# Values estimated by a neural network for possibly hypothetical materials

K2MgCoF6 in P4/mmm, #123 / ML-r²SCAN+U / elastic constant (C12): 42 GPa
Cs2TiW3O12 in R-3m, #166 / ML-DFT (r2SCAN) / electron mass (in the ab plane): 1.62 m_e
Sr5Al8BiSb2P8 in P-1, #2, for T = 300 K / ML-r²SCAN+rVV10 / median free path (heat carriers): 40 nm
P63mc CdSe(11-20) on Pnma SrHfO3(010) / ML-r²SCAN+rVV10 with HSE06 band edges / conduction offset (film less substrate): -2.57 eV
TlSbO2 in C2/c, #15, for T = 300 K / ML-r²SCAN+rVV10 / heat capacity weighted anharmonic linewidth percent of frequency: 3.39
Sc6CuTe2 in P-62m, #189 / ML-DFT (r2SCAN) / spin polarisation at Fermi level: -9 %
Co4NiIr7 in P-3m1 / ML-DFT (r2SCAN) / formation energy with spin-orbit coupling: 0.02 eV/atom
BaAgScS3 in Pnma / ML-r²SCAN shifted to the HSE06 gap / predicted onset above band gap: 0.427 eV
junction between GaAs0.75P0.25 and In0.3125Ga0.6875As, (110) orientation, at the in-plane lattice constant of Ge / ML-HSE06 + SOC / predicted first layer's gap: 1.48 eV
melt-quenched amorphous In–As–Se (23 at.% In, 30 at.% As and 47 at.% Se) / ML-r²SCAN+rVV10 (remark: a learned potential made the glass) / mean coordination: 3.2
Cs2Ce2S5 in Cmce, #64 / ML-r²SCAN + SOC / conduction spin splitting: 0.0 meV
Rb2MnGe2Se6 in I4/mcm, #140 / ML-r²SCAN+rVV10 / elastic constant (C11): 25 GPa